# Approximate values from a learned model for known or invented materials (not simulated directly)

formula	theory	separation between the metal and substrate slabs [Å]
Na(110) on ZrO2(210) (polar orthorhombic hafnia structure)	ML-r²SCAN+rVV10	1.51
YF$_3$ (010) (β-YF3 structure) covered by In (101)	ML-r²SCAN+rVV10	2.96
GaPO$_4$ (01−12) (berlinite structure) covered by Au (001)	ML-r²SCAN+rVV10	2.07
CuZn(110) on SrO-ended SrTiO3(001) (cubic perovskite structure)	ML-r²SCAN+rVV10	2.68
WO$_2$ (111) (tugarinovite structure) covered by Bi (0001)	ML-r²SCAN+rVV10	2.21
KCl (110) (rock salt structure) covered by Re (0001)	ML-r²SCAN+rVV10	2.68
Co(0001) on Sb2O3(100) (valentinite structure)	ML-r²SCAN+rVV10	2.16
C (110) (diamond structure) covered by Al (001)	ML-r²SCAN+rVV10	1.70
CuAu(101) on BaO-ended BaZrO3(001) (cubic perovskite structure)	ML-r²SCAN+rVV10	2.63
LaGaO$_3$ (120) (orthorhombic perovskite structure) covered by TiAl (101)	ML-r²SCAN+rVV10	1.14
YAlO$_3$ (001) (orthorhombic perovskite structure) covered by Ag (001)	ML-r²SCAN+rVV10	2.14
NaTaO$_3$ (010) (orthorhombic perovskite structure) covered by TiN (001)	ML-r²SCAN+rVV10	2.13
Sr-ended SrMoO$_3$ (001) (cubic perovskite structure) covered by Rh (111)	ML-r²SCAN+rVV10	2.83
W$_2$C (101) (ζ-Fe2N structure) covered by Mo (110)	ML-r²SCAN+rVV10	1.68
OsB$_2$ (210) (ruthenium diboride structure) covered by K (110)	ML-r²SCAN+rVV10	1.61
Pb-ended PbTiO$_3$ (100) (tetragonal perovskite structure) covered by Be (0001)	ML-r²SCAN+rVV10	2.66
MoO$_2$ (100) (tugarinovite structure) covered by Pb (001)	ML-r²SCAN+rVV10	2.22
MoO$_2$ (−101) (tugarinovite structure) covered by AgMg (110)	ML-r²SCAN+rVV10	1.34
Ru(0001) on MoSi2(101) (molybdenum disilicide structure)	ML-r²SCAN+rVV10	1.81
Bi(0001) on KBr(001) (rock salt structure)	ML-r²SCAN+rVV10	3.61
CoSi (001) (FeSi structure) covered by RuAl (110)	ML-r²SCAN+rVV10	1.95
NbB (010) (CrB structure) covered by Al (111)	ML-r²SCAN+rVV10	2.05
Si-ended RuSi (111) (caesium chloride structure) covered by Cr (110)	ML-r²SCAN+rVV10	1.87
Pd(001) on Sc-ended ScB2(0001) (aluminium diboride structure)	ML-r²SCAN+rVV10	2.15
Ni(001) on N-ended Ta2N(11−21) (ε-Fe2N structure)	ML-r²SCAN+rVV10	1.27
HfGeO$_4$ (112) (scheelite structure) covered by Mg (0001)	ML-r²SCAN+rVV10	1.09
MoO$_2$ (010) (tugarinovite structure) covered by RuAl (110)	ML-r²SCAN+rVV10	1.35
Y$_2$Si$_2$O$_7$ (110) (thortveitite structure) covered by AgMg (110)	ML-r²SCAN+rVV10	2.23
Si$_3$N$_4$ (0001) (β-silicon nitride structure) covered by Pb (111)	ML-r²SCAN+rVV10	2.39
GaN (11−20) (wurtzite structure) covered by Na (110)	ML-r²SCAN+rVV10	2.05
CaO (110) (rock salt structure) covered by Ir (111)	ML-r²SCAN+rVV10	2.32
B-ended MgB$_2$ (10−14) (aluminium diboride structure) covered by V (110)	ML-r²SCAN+rVV10	1.19